Machine-learning estimates, not calculations

Calculations on Cu_i–Mg_Zr in ordered Hf0.5Zr0.5O2 (space group Pc) (alloy with ordered site occupancy) with estimated HSE (remark: shallow levels aren't counted) yield a charge-state transition level (+/2+) referenced to the VBM of 0.54 eV. With surrogate HSE, we obtain for Pt_C–Mg_Si in 4H-silicon carbide (space group P63mc) (remark: shallow levels aren't counted) a charge-state transition level (-/0) referenced to the VBM of 1.88 eV.